Machine-learning estimates, not calculations

Task: estimate the surrogate r²SCAN+rVV10 result for rhombohedral PdCoO2(01-15)/hexagonal Be(0001).
Answer: work of interfacial separation 3.5 J/m2

Q: What does surrogate r²SCAN+rVV10 give for Cmcm YGe3(010) on F-43m TiCoSb(110) (remark: this method failed a lab check: work of separation)?
A: The work of interfacial separation is 2.6 J/m2.

Task: estimate the surrogate r²SCAN+rVV10 result for Fm-3m Rh(100) on Pbam Bi2Al4O9(010) (remark: this method failed a lab check: work of separation).
Answer: work of interfacial separation 0.8 J/m2

Task: estimate the surrogate r²SCAN+rVV10 result for cubic TiN(100)/hexagonal Tb(10-11).
Answer: work of interfacial separation 2.2 J/m2

Task: estimate the surrogate r²SCAN+rVV10 result for hexagonal PbI2(0001) [4H polytype]/cubic C(111).
Answer: work of interfacial separation 0.6 J/m2

Q: What does surrogate r²SCAN+rVV10 give for cubic LiBr(100)/trigonal Tm2O2S(0001)?
A: The work of interfacial separation is 0.4 J/m2.

Task: estimate the surrogate r²SCAN+rVV10 result for rhombohedral Ni3Se2(10-11)/cubic PbTe(100) (remark: this method failed a lab check: work of separation).
Answer: work of interfacial separation 0.5 J/m2

Q: What does surrogate r²SCAN+rVV10 give for cubic Si(111)/rhombohedral SrUO4(01-12)?
A: The work of interfacial separation is 2.9 J/m2.

Q: What does surrogate r²SCAN+rVV10 give for a Pd(001)/SiO2(001) (α-cristobalite structure) stack (remark: this method failed a lab check: a work of adhesion's change between two substrates)?
A: The work of separation (WoS) is 1.7 J/m2.

Q: What does surrogate r²SCAN+rVV10 give for cubic LaRu2(100)/cubic LaSn3(100)?
A: The work of interfacial separation is 2.5 J/m2.

Task: estimate the surrogate r²SCAN+rVV10 result for tetragonal CoPt(001)/cubic IrP3(100) (remark: this method failed a lab check: work of separation).
Answer: work of interfacial separation 4.2 J/m2

Q: What does surrogate r²SCAN+rVV10 give for orthorhombic RuB2(100)/cubic Pt(110)?
A: The work of interfacial separation is 4.7 J/m2.

Task: estimate the surrogate r²SCAN+rVV10 result for hexagonal TaB2(10-12)/cubic NaCl(100) (remark: this method failed a lab check: work of separation).
Answer: work of interfacial separation 0.7 J/m2

Q: What does surrogate r²SCAN+rVV10 give for cubic TiC(100)/cubic ThP(100)?
A: The work of interfacial separation is 1.5 J/m2.

Task: estimate the surrogate r²SCAN+rVV10 result for tetragonal Mo2N(101)/tetragonal CoPt(100).
Answer: work of interfacial separation 4.7 J/m2

Task: estimate the surrogate r²SCAN+rVV10 result for P21/m ZrS3(001) on P42/mnm MnO2(110).
Answer: work of interfacial separation 0.4 J/m2

Q: What does surrogate r²SCAN+rVV10 give for P63/mcm Zr5Al3C(0001) on P63mc CdSe(0001)B (remark: this method failed a lab check: work of separation)?
A: The work of interfacial separation is 2.2 J/m2.

Task: estimate the surrogate r²SCAN+rVV10 result for cubic Cu3Au(100)/monoclinic HfSe3(101) (remark: this method failed a lab check: work of separation).
Answer: work of interfacial separation 1.9 J/m2

Q: What does surrogate r²SCAN+rVV10 give for cubic AlAs(110)/tetragonal SrWO4(001)?
A: The work of interfacial separation is 0.9 J/m2.

Q: What does surrogate r²SCAN+rVV10 give for cubic Al(111)/cubic OsSi(100) (remark: this method failed a lab check: work of separation)?
A: The work of interfacial separation is 3.7 J/m2.

Q: What does surrogate r²SCAN+rVV10 give for rhombohedral Bi(01-12)/trigonal Sc2C(01-11)?
A: The work of interfacial separation is 1.8 J/m2.

Task: estimate the surrogate r²SCAN+rVV10 result for orthorhombic CrB4(101)/orthorhombic CaZrO3(010) (remark: this method failed a lab check: work of separation).
Answer: work of interfacial separation 1.7 J/m2

Q: What does surrogate r²SCAN+rVV10 give for cubic YPt2(110)/cubic Nb3Au(110)?
A: The work of interfacial separation is 4.6 J/m2.

Task: estimate the surrogate r²SCAN+rVV10 result for rhombohedral NiS(10-11)/hexagonal SrAg5(0001).
Answer: work of interfacial separation 1.9 J/m2

Q: What does surrogate r²SCAN+rVV10 give for cubic Au(110)/cubic V(110)?
A: The work of interfacial separation is 4 J/m2.

Task: estimate the surrogate r²SCAN+rVV10 result for orthorhombic NiB(010)/cubic GaP(110) (remark: this method failed a lab check: work of separation).
Answer: work of interfacial separation 1.3 J/m2

Task: estimate the surrogate r²SCAN+rVV10 result for cubic LaPd3(110)/cubic TiPtGe(110) (remark: this method failed a lab check: work of separation).
Answer: work of interfacial separation 3.4 J/m2

Task: estimate the surrogate r²SCAN+rVV10 result for tetragonal Mo2N(100)/trigonal Sc2C(0001).
Answer: work of interfacial separation 3.6 J/m2

Task: estimate the surrogate r²SCAN+rVV10 result for hexagonal ScB2(10-11)/rhombohedral RbLaO2(10-14) (remark: this method failed a lab check: work of separation).
Answer: work of interfacial separation 0.8 J/m2

Q: What does surrogate r²SCAN+rVV10 give for Cmc21 MoP2(010) on P212121 BaGeO3(001) (remark: this method failed a lab check: work of separation)?
A: The work of interfacial separation is 0.3 J/m2.

Task: estimate the surrogate r²SCAN+rVV10 result for P63/mcm Y5Si3(0001) on Fm-3m Au(110).
Answer: work of interfacial separation 3.8 J/m2

Task: estimate the surrogate r²SCAN+rVV10 result for rhombohedral Ba2NF(0001)/trigonal SrZn2P2(0001).
Answer: work of interfacial separation 0.8 J/m2